Values estimated by a neural network for materials that may not exist

- amorphous N46Hf33Lu11Ti10 oxide: ML-r2SCAN+rVV10 (remark: a learned potential made the glass) formation energy -2.7 eV/atom
- amorphous 76.5HfO2–21.4WO3–2La2O3 (mol%): ML-r2SCAN+rVV10 (remark: a learned potential made the glass) formation energy -3.3 eV/atom